1. cubic CdS(110) with a monoclinic La$_2$Si$_2$O$_7$(011) overlayer, fit 2: ML-r2SCAN+rVV10 with HSE06 band edges conduction-band edge of the film above that of the substrate 3.72 eV
2. cubic YN(100) with a hexagonal BaAgP(0001) overlayer: ML-r2SCAN+rVV10 with HSE06 band edges conduction-band edge of the film above that of the substrate 1.02 eV
3. monoclinic ScNbO$_4$(010) with a monoclinic InNbO$_4$(010) overlayer: ML-r2SCAN+rVV10 with HSE06 band edges conduction-band edge of the film above that of the substrate -0.28 eV
4. orthorhombic AlTaO$_4$(010) with a rutile CoF$_2$(100) overlayer: ML-r2SCAN+rVV10 with HSE06 band edges conduction-band edge of the film above that of the substrate 0.27 eV
5. tetragonal HfO$_2$(100) with a cubic CaF$_2$(111) overlayer: ML-r2SCAN+rVV10 with HSE06 band edges conduction-band edge of the film above that of the substrate 0.47 eV
6. trigonal Te(10$\bar{1}$0) with a tetragonal NbO$_2$(100) overlayer: ML-r2SCAN+rVV10 with HSE06 band edges conduction-band edge of the film above that of the substrate 0.34 eV
7. tetragonal CuInS$_2$(110) with a trigonal SiO$_2$(01$\bar{1}$1) overlayer: ML-r2SCAN+rVV10 with HSE06 band edges conduction-band edge of the film above that of the substrate 3.48 eV
8. CaFe2O4-type SrY$_2$O$_4$(001) with a scheelite CaWO$_4$(001) overlayer: ML-r2SCAN+rVV10 with HSE06 band edges conduction-band edge of the film above that of the substrate -0.86 eV
9. I-42d CuBS2(110) on Fm-3m SrS(100): ML-r2SCAN+rVV10 with HSE06 band edges conduction-band edge of the film above that of the substrate -0.80 eV
10. cubic RuS$_2$(100) with an orthorhombic CaTiO$_3$(010) overlayer: ML-r2SCAN+rVV10 with HSE06 band edges conduction-band edge of the film above that of the substrate 1.07 eV
11. Fm-3m NaCl(100) on R-3m NaScO2(10-14): ML-r2SCAN+rVV10 with HSE06 band edges conduction-band edge of the film above that of the substrate -0.46 eV
12. hexagonal YCuO$_2$(11$\bar{2}$0) with a cubic CaO(100) overlayer: ML-r2SCAN+rVV10 with HSE06 band edges conduction-band edge of the film above that of the substrate 0.38 eV
13. α-Mg$_3$Sb$_2$(0001) with an orthorhombic Sb$_2$Se$_3$(100) overlayer: ML-r2SCAN+rVV10 with HSE06 band edges conduction-band edge of the film above that of the substrate -0.54 eV
14. Fm-3m NaBr(100) on P-6m2 InSe(0001): ML-r2SCAN+rVV10 with HSE06 band edges conduction-band edge of the film above that of the substrate 3.00 eV
15. SrHfF$_6$(11$\bar{2}$0) [R$\bar{3}$m] with a rhombohedral RbNdS$_2$(10$\bar{1}$4) overlayer: ML-r2SCAN+rVV10 with HSE06 band edges (remark: 4f levels left out) conduction-band edge of the film above that of the substrate -1.23 eV
16. trigonal CaMg$_2$N$_2$(10$\bar{1}$1) with a cubic Rb$_2$TeCl$_6$(110) overlayer, fit 2: ML-r2SCAN+rVV10 with HSE06 band edges conduction-band edge of the film above that of the substrate -2.54 eV
17. P63mc GaN(11-20) on Fm-3m LaN(100): ML-r2SCAN+rVV10 with HSE06 band edges conduction-band edge of the film above that of the substrate 1.93 eV
18. cubic Cu$_3$NbS$_4$(110) with an orthorhombic PtO$_2$(100) overlayer: ML-r2SCAN+rVV10 with HSE06 band edges conduction-band edge of the film above that of the substrate -0.96 eV
19. P-1 CaGe2O5(010) on P21/c Ba2TiO4(001): ML-r2SCAN+rVV10 with HSE06 band edges conduction-band edge of the film above that of the substrate -2.19 eV
20. trigonal MgBr$_2$(0001) with a tetragonal InPS$_4$(100) overlayer: ML-r2SCAN+rVV10 with HSE06 band edges conduction-band edge of the film above that of the substrate -1.51 eV
21. Fm-3m LiI(100) on Pnma CaTiO3(001): ML-r2SCAN+rVV10 with HSE06 band edges conduction-band edge of the film above that of the substrate 2.97 eV
22. cubic SrO(100) with a SnSe(010) [Cmcm] overlayer: ML-r2SCAN+rVV10 with HSE06 band edges conduction-band edge of the film above that of the substrate -2.36 eV
23. cubic BP(110) with a monoclinic SrNb$_2$O$_6$(010) overlayer: ML-r2SCAN+rVV10 with HSE06 band edges conduction-band edge of the film above that of the substrate -0.69 eV
24. hexagonal CdSe(11$\bar{2}$0) with a β-Mg$_2$Si(111) overlayer: ML-r2SCAN+rVV10 with HSE06 band edges conduction-band edge of the film above that of the substrate 0.34 eV
25. F-43m Li2AgSb(110) on P42/mnm TiO2(100): ML-r2SCAN+rVV10 with HSE06 band edges conduction-band edge of the film above that of the substrate 0.77 eV
26. orthorhombic Ba$_2$PdF$_6$(100) with a monoclinic Mg$_3$P$_2$O$_8$(011) overlayer: ML-r2SCAN+rVV10 with HSE06 band edges conduction-band edge of the film above that of the substrate 2.67 eV
27. tetragonal KN$_3$(100) with a layered LiNbO$_2$(0001) overlayer: ML-r2SCAN+rVV10 with HSE06 band edges conduction-band edge of the film above that of the substrate 0.24 eV
28. mullite-type Bi$_2$Al$_4$O$_9$(010) with a rhombohedral NaHF$_2$(11$\bar{2}$0) overlayer: ML-r2SCAN+rVV10 with HSE06 band edges conduction-band edge of the film above that of the substrate 2.37 eV
29. cubic GaN(100) with a B1 NaI(100) overlayer: ML-r2SCAN+rVV10 with HSE06 band edges conduction-band edge of the film above that of the substrate 1.08 eV
30. NaCl-type LiH(100) with a hexagonal BN(0001) overlayer: ML-r2SCAN+rVV10 with HSE06 band edges conduction-band edge of the film above that of the substrate -0.18 eV
31. zircon-type CaCrO$_4$(110) with a cubic PbSe(110) overlayer: ML-r2SCAN+rVV10 with HSE06 band edges conduction-band edge of the film above that of the substrate 0.11 eV
32. P4/nmm BaHfN2(001) on P63/mmc MoSe2(0001): ML-r2SCAN+rVV10 with HSE06 band edges conduction-band edge of the film above that of the substrate 1.46 eV